Estimated by a model fitted to DFT

Q: What does ML-estimated r2SCAN+rVV10 give for HfB$_{2}$ (10-11) [P6/mmm]/YH$_{2}$ (110) [Fm-3m]?
A: The work of separation is 2 J/m².

Q: What does ML-estimated r2SCAN+rVV10 give for ScNi$_{2}$ (100) [Fd-3m]/TaNi$_{3}$ (010) [Pmmn]?
A: The work of separation is 4.34 J/m².

Q: What does ML-estimated r2SCAN+rVV10 give for Ta$_{4}$AlC$_{3}$ (0001) [P6$_{3}$/mmc]/KCuO$_{2}$ (110) [Cmcm] (remark: this method failed a lab check: work of separation)?
A: The work of separation is 2.46 J/m².

Task: estimate the ML-estimated r2SCAN+rVV10 result for HfC (100) [Fm-3m]/Mo (110) [Im-3m].
Answer: work of separation 3.55 J/m²

Task: estimate the ML-estimated r2SCAN+rVV10 result for I4/mcm Ir3Si(001) on I4/mcm CoSn2(101).
Answer: work of separation 3.48 J/m²

Q: What does ML-estimated r2SCAN+rVV10 give for CoPt (101) [P4/mmm]/Ho (10-10) [P6$_{3}$/mmc]?
A: The work of separation is 4.06 J/m².

Task: estimate the ML-estimated r2SCAN+rVV10 result for Ti$_{5}$Se$_{4}$ (100) [I4/m]/TaB$_{2}$ (10-11) [P6/mmm].
Answer: work of separation 0.87 J/m²

Task: estimate the ML-estimated r2SCAN+rVV10 result for δ-MoN-structured MoN (10−11) covered by Re (0001) (remark: this method has passed no lab check, and failed one on pairs that react).
Answer: work of separation 4.7 J/m²

Q: What does ML-estimated r2SCAN+rVV10 give for CaI$_{2}$ (0001) [P-3m1]/AlInP$_{2}$ (100) [P-4m2] [zincblende (110)]?
A: The work of separation is 0.21 J/m².

Task: estimate the ML-estimated r2SCAN+rVV10 result for Zr (10-11) [P6$_{3}$/mmc]/BaZnOS (110) [Cmcm] (remark: this method failed a lab check: work of separation).
Answer: work of separation 3.04 J/m²

Q: What does ML-estimated r2SCAN+rVV10 give for Pnma TiSi(001) on P63/mmc AuSn(0001)?
A: The work of separation is 2.55 J/m².

Task: estimate the ML-estimated r2SCAN+rVV10 result for MoC (11-20) [P-6m2]/TaNi$_{2}$ (112) [I4/mmm].
Answer: work of separation 4.5 J/m²

Q: What does ML-estimated r2SCAN+rVV10 give for I4/mmm NbGa3(001) on Cc Cu2SnS3(010) (remark: this method failed a lab check: work of separation)?
A: The work of separation is 1.53 J/m².

Q: What does ML-estimated r2SCAN+rVV10 give for KZnF$_{3}$ (100) [Pm-3m]/InGaSb$_{2}$ (001) [P-4m2] [zincblende (100)]?
A: The work of separation is 0.61 J/m².

Task: estimate the ML-estimated r2SCAN+rVV10 result for P63/mmc Zr(0001) on Fm-3m NaCl(100) (remark: this method failed a lab check: work of separation).
Answer: work of separation 0.48 J/m²

Q: What does ML-estimated r2SCAN+rVV10 give for Ca-ended orthorhombic perovskite-structured CaTiO$_{3}$ (010) covered by Pd (001) (remark: this method failed a lab check: a work of adhesion's change between two substrates)?
A: The work of separation is 1.39 J/m².